// Na2SrTa4O12 [P4/nbm, no. 125]: ML-estimated c-axis length is 13.5 Å
// La0.7Y0.25Lu0.05Al0.95Fe0.05O3 [R-3c, no. 167]: ML-estimated c-axis length is 15.2 Å